Surrogate-model predictions

When PtSe2 (0001) deposited on Cs2SnCl6 (111) is calculated with ML-predicted r2SCAN+rVV10 (remark: this method failed a lab check: work of separation), the separation work is 0.3 J/m².
We ran ML-predicted r2SCAN+rVV10 on PdSb2 (111) deposited on TiSb2 (112) and found that its separation work is 1.74 J/m².
We ran ML-predicted r2SCAN+rVV10 on VN (100) deposited on NaCl (110) (remark: this method failed a lab check: work of separation) and found that its separation work is 0.35 J/m².
We ran ML-predicted r2SCAN+rVV10 on Cu2SnTe3 (010) deposited on Pd16S7 (110) and found that its separation work is 1.56 J/m².
When Fm-3m Co(111) on P6422 TaSi2(10-10) is calculated with ML-predicted r2SCAN+rVV10, the separation work is 4.13 J/m².
When cubic CdSe (100) deposited on SiSe2 (010) is calculated with ML-predicted r2SCAN+rVV10, the separation work is 0.34 J/m².
We ran ML-predicted r2SCAN+rVV10 on cubic GaN (111)B deposited on BaSb2O6 (11-20) and found that its separation work is 2.24 J/m².
When CuAl (001) deposited on Al (100) is calculated with ML-predicted r2SCAN+rVV10, the separation work is 3.12 J/m².
We ran ML-predicted r2SCAN+rVV10 on ScAs (100) deposited on δ-NbN (100) and found that its separation work is 1.41 J/m².
When PdSi (101) deposited on La4O4Se3 (100) is calculated with ML-predicted r2SCAN+rVV10 (remark: this method failed a lab check: work of separation), the separation work is 0.69 J/m².
When the Pd (111)/TiSi-terminated Ti5Si3 (0001) interface is calculated with ML-predicted r2SCAN+rVV10 (remark: this method has passed no lab check, and failed one on pairs that react), the ideal work of separation (W_sep) is 4.61 J/m².
When P63/mmc Re(10-10) on R-3m CdCN2(01-12) is calculated with ML-predicted r2SCAN+rVV10 (remark: this method failed a lab check: work of separation), the separation work is 1.56 J/m².
When La2TiO5 (100) deposited on CdTe (110) is calculated with ML-predicted r2SCAN+rVV10, the separation work is 0.61 J/m².
When AgLaOS (001) deposited on Al5C3N (0001) is calculated with ML-predicted r2SCAN+rVV10, the separation work is 1.33 J/m².
We ran ML-predicted r2SCAN+rVV10 on Na (100) deposited on TaP (001) and found that its separation work is 1.41 J/m².
When Im-3m Na(110) on Pm-3m YAg(110) is calculated with ML-predicted r2SCAN+rVV10, the separation work is 0.92 J/m².
When Ba3SnO (110) deposited on KNiF3 (100) is calculated with ML-predicted r2SCAN+rVV10 (remark: this method failed a lab check: work of separation), the separation work is 0.75 J/m².
When P6/mmm YB2(10-11) on I4/m Ta4N5(001) is calculated with ML-predicted r2SCAN+rVV10, the separation work is 2.63 J/m².
We ran ML-predicted r2SCAN+rVV10 on TiNb3O6 (10-11) deposited on SnTe (110) and found that its separation work is 0.72 J/m².
We ran ML-predicted r2SCAN+rVV10 on Pm-3n V3Sn(110) on I-42d SiO2(110) (remark: this method failed a lab check: work of separation) and found that its separation work is 2.79 J/m².
We ran ML-predicted r2SCAN+rVV10 on HfW2 (100) deposited on PdGa (100) and found that its separation work is 3.73 J/m².
We ran ML-predicted r2SCAN+rVV10 on Cu (100) deposited on cubic ZrO2 (111) (remark: this method failed a lab check: work of separation) and found that its separation work is 1.03 J/m².
When Ta (110) deposited on Bi4Si3O12 (110) is calculated with ML-predicted r2SCAN+rVV10 (remark: this method failed a lab check: work of separation), the separation work is 2.88 J/m².
When Cs2Se3 (010) deposited on CsCl (100) is calculated with ML-predicted r2SCAN+rVV10, the separation work is 0.41 J/m².
When Ni (110) deposited on Co2AlSi2 (0001) is calculated with ML-predicted r2SCAN+rVV10, the separation work is 4.79 J/m².
When I4/mcm Nb5Si3(101) on Fm-3m Co(110) is calculated with ML-predicted r2SCAN+rVV10, the separation work is 4.18 J/m².
We ran ML-predicted r2SCAN+rVV10 on Mo5Si3 (101) deposited on BiTaO4 (010) (remark: this method failed a lab check: work of separation) and found that its separation work is 1.78 J/m².
We ran ML-predicted r2SCAN+rVV10 on MgH2 (110) deposited on YCuO2 (11-22) and found that its separation work is 1.12 J/m².
When I4/m Ta4N5(001) on Fd-3m Gd2Ti2O7(100) is calculated with ML-predicted r2SCAN+rVV10 (remark: this method failed a lab check: work of separation), the separation work is 2.04 J/m².
When Ta2N (0001) deposited on TaSb2 (001) is calculated with ML-predicted r2SCAN+rVV10, the separation work is 4.37 J/m².
When WC (10-10) deposited on HoMg (100) is calculated with ML-predicted r2SCAN+rVV10, the separation work is 3.87 J/m².
When FeCo (110) deposited on LaOS (201) is calculated with ML-predicted r2SCAN+rVV10 (remark: this method failed a lab check: work of separation), the separation work is 1.76 J/m².